Task: estimate the ML-r²SCAN+rVV10 result for CoSi(001) (FeSi structure) covered by Ca(001) (remark: this method failed a lab check).
Answer: work of separation 2.25 J m-2

Q: What does ML-DFT-r2SCAN give for Co and Pd on each other's sites in CoPd3 (P-6m2) (charge: 0)?
A: The formation energy of a pair of neighbouring anti-site defects is 0.16 eV.